Surrogate-model predictions

When P4/nmm ZrSiS(001) on Fm-3m Pd(110) is calculated with estimated r2SCAN+rVV10, the interfacial work of separation is 2.04 J m⁻².
When I4₁/amd tungsten monoboride (001) grown on Cmcm CaAg(010) is calculated with estimated r2SCAN+rVV10, the interfacial work of separation is 2.15 J m⁻².
When P6/mmm NbAu₂(10-10) grown on Fm-3m sodium chloride (100) is calculated with estimated r2SCAN+rVV10 (remark: this method failed a lab check: work of separation), the interfacial work of separation is 0.69 J m⁻².
When Fd-3m dititanium carbide (111) grown on P2₁/m molybdenum ditelluride (001) is calculated with estimated r2SCAN+rVV10, the interfacial work of separation is 2.45 J m⁻².
When I-4 Cu₂ZnGeTe₄(001) grown on Fm-3m terbium nitride (100) is calculated with estimated r2SCAN+rVV10, the interfacial work of separation is 1.08 J m⁻².
We ran estimated r2SCAN+rVV10 on Im-3m potassium(110) grown on R-3m boron subarsenide (10-11) (remark: this method failed a lab check: work of separation) and found that its interfacial work of separation is 1.28 J m⁻².
We ran estimated r2SCAN+rVV10 on Fm-3m hafnium dodecaboride (100) grown on P2₁/m hafnium trisulfide (001) (remark: this method failed a lab check: work of separation) and found that its interfacial work of separation is 0.82 J m⁻².
We ran estimated r2SCAN+rVV10 on Pm-3m NbO(100) on Cmcm FeAl6(100) and found that its interfacial work of separation is 2.93 J m⁻².
We ran estimated r2SCAN+rVV10 on Fd-3m LaRh₂(111) grown on P-31m lead metaantimonate (11-20) (remark: this method failed a lab check: work of separation) and found that its interfacial work of separation is 2.68 J m⁻².
We ran estimated r2SCAN+rVV10 on hafnium(0001)/baryte-structured barium sulfate (100) (remark: this method failed a lab check: a work of adhesion's change between two substrates) and found that its interfacial work of separation is 1.15 J m⁻².
We ran estimated r2SCAN+rVV10 on Pnnm Pd2B(101) on P63/mmc K3P(10-10) (remark: this method failed a lab check: work of separation) and found that its interfacial work of separation is 1.14 J m⁻².
When I-4 Cu₂ZnGeTe₄(100) grown on Fm-3m magnesium oxide (100) is calculated with estimated r2SCAN+rVV10, the interfacial work of separation is 0.21 J m⁻².
When Fm-3m lead selenide (100) grown on I4/mcm thallium indium ditelluride (211) is calculated with estimated r2SCAN+rVV10, the interfacial work of separation is 0.42 J m⁻².
We ran estimated r2SCAN+rVV10 on Fm-3m ZrB12(110) on P6/mmm AlB2(0001) and found that its interfacial work of separation is 3.1 J m⁻².
We ran estimated r2SCAN+rVV10 on Cmc21 WP2(010) on P63mc AlN(10-10) (remark: this method failed a lab check: work of separation) and found that its interfacial work of separation is 1.88 J m⁻².
When I4/mmm indium(110) grown on Fm-3m gold(111) is calculated with estimated r2SCAN+rVV10, the interfacial work of separation is 1.81 J m⁻².